These calculated values have been blurred a little, so none is exact

According to approximate HSE06, N on O's site next to Zn on Ga's site in InGaZnO4 in P2/m (an ordered alloy) has a complex binding energy (energy cost of separating the pair) for Fermi energy at the conduction band edge of -0.99 eV. According to approximate HSE06, the fluorine interstitial complexed with a gallium-for-silicon substitution in 4H-silicon carbide has a complex binding energy (energy cost of separating the pair) for (Ga(Si)–F(i))^{0} from Ga(Si)^{-} + F(i)^{+} of 0.51 eV. According to approximate HSE06, Sc on Ti's site next to Sc on Ti's site in tetragonal SrTiO3 in I4/mcm (remark: sensitive to the host's soft mode; the perfect host can distort, which the reference lacks) has a complex binding energy (energy cost of separating the pair) for (Sc(Ti)–Sc(Ti))^{2-} from Sc(Ti)^{-} + Sc(Ti)^{-} of -0.53 eV. According to approximate HSE06, a zinc-for-gallium substitution complexed with an indium-for-gallium substitution in α-gallium(III) nitride has a complex binding energy (energy cost of separating the pair) for Fermi energy at mid-gap of -0.42 eV. According to approximate HSE06, a niobium-for-hafnium substitution complexed with a lutetium-for-hafnium substitution in monoclinic hafnia has a complex binding energy (energy cost of separating the pair) for (Lu(Hf)–Nb(Hf))^{0} from Lu(Hf)^{-} + Nb(Hf)^{+} of 0.33 eV. At the approximate HSE06 level, C on O's site next to a vacancy of O in HfZrO4 in Pc (an ordered alloy) (remark: the host may rearrange around C_O–v_O(+6); C_O–v_O(+6) may not be converged; the host may rearrange around C_O(+4)) shows a complex binding energy (energy cost of separating the pair) for (C(O)–V(O))^{6+} from C(O)^{4+} + V(O)^{2+} of -0.78 eV. According to approximate HSE06, a zinc-for-gallium substitution complexed with a nitrogen-for-oxygen substitution in monoclinic gallium(III) oxide has a complex binding energy (energy cost of separating the pair) for Fermi energy at mid-gap of -0.15 eV. According to approximate HSE06, a zinc-for-tin substitution complexed with a niobium-for-tin substitution in rutile stannic oxide has a complex binding energy (energy cost of separating the pair) for Fermi energy at the conduction band edge of 1.3 eV. According to approximate HSE06, Al on Mg's site next to Sc on Mg's site in MgO in Fm-3m has a complex binding energy (energy cost of separating the pair) for (Al(Mg)–Sc(Mg))^{+} from Al(Mg)^{+} + Sc(Mg)^{0} of 0.41 eV. At the approximate HSE06 level, a silicon-for-zinc substitution complexed with a copper-for-zinc substitution in wurtzite zinc(II) oxide in P63mc shows a complex binding energy (energy cost of separating the pair) for neutral pair from neutral constituents of 0.67 eV. According to approximate HSE06, the hydrogen interstitial complexed with a zirconium-for-scandium substitution in cubic scandia in Ia-3 has a complex binding energy (energy cost of separating the pair) for (Zr(Sc)–H(i))^{2-} from Zr(Sc)^{-} + H(i)^{-} of 0.38 eV. According to approximate HSE06, As on Ge's site next to Ga on Ge's site in rutile GeO2 in P42/mnm has a complex binding energy (energy cost of separating the pair) for (As(Ge)–Ga(Ge))^{0} from As(Ge)^{+} + Ga(Ge)^{-} of 0.61 eV. According to approximate HSE06, a missing nitrogen atom complexed with a silicon-for-boron substitution in h-boron nitride has a complex binding energy (energy cost of separating the pair) for (Si(B)–V(N))^{+} from Si(B)^{+} + V(N)^{0} of 2.47 eV. According to approximate HSE06, the hydrogen interstitial complexed with a magnesium-for-silicon substitution in alpha-quartz silicon dioxide in P3221 (remark: the host may rearrange around Mg_Si–H_i(+2); the host may rearrange around Mg_Si(+1); a lower state of Mg_Si(+1) may be missing) has a complex binding energy (energy cost of separating the pair) for (Mg(Si)–H(i))^{2+} from Mg(Si)^{+} + H(i)^{+} of 0.49 eV. According to approximate HSE06, a substitutional antimony impurity complexed with a substitutional carbon impurity in silicon-I has a complex binding energy (energy cost of separating the pair) for (C(Si)–Sb(Si))^{-} from C(Si)^{0} + Sb(Si)^{+} + 2 e⁻ of 0.2 eV. At the approximate HSE06 level, Nb on Mo's site next to O on S's site in 2H-MoS2 in P63/mmc shows a complex binding energy (energy cost of separating the pair) for (Nb(Mo)–O(S))^{-} from Nb(Mo)^{-} + O(S)^{0} of 0.23 eV.